{"compound": "tetragonal K3Be2F7 (potassium beryllium fluoride)", "space_group": "No. 139", "method": "ML-r²SCAN", "electronic permittivity": 1.90}
{"compound": "cubic Cu-Ni-Al compound Cu2NiAl", "space_group": "No. 216", "method": "ML-r²SCAN", "formation energy [eV/atom]": -0.26}
{"compound": "monoclinic RhAuO4 (rhodium gold oxide)", "space_group": "No. 13", "system": "(11-1) facet", "method": "ML-r2SCAN+rVV10", "work function [eV]": 6.67}
{"compound": "amorphous Hf56Al25Si19 oxide", "method": "ML-r²SCAN", "remark": "a learned potential made the glass", "static dielectric constant": 12.9}
{"compound": "monoclinic Pt-Al compound PtAl(11-1) slab", "space_group": "No. 12", "method": "an ML model of the study of adsorption in HSE06+D4 (starting from r2SCAN's structures)", "adsorption energy of S by HSE06+D4 [eV]": -1.30}
{"compound": "amorphous Si81Y12Sr7 oxide", "method": "ML-r2SCAN with HSE06's shift", "remark": "a learned potential made the glass; this method failed a lab check", "predicted Tauc gap [eV]": 6.71}
{"compound": "cubic Fe(110)/hexagonal Sc5Si3(10-10) stack", "method": "ML-r2SCAN+rVV10", "remark": "this method failed a lab check", "work of separation [J/m²]": 3.69}
{"compound": "cubic La-Bi compound La7Bi", "space_group": "No. 225", "method": "ML-r²SCAN", "shear modulus [GPa]": 17.8}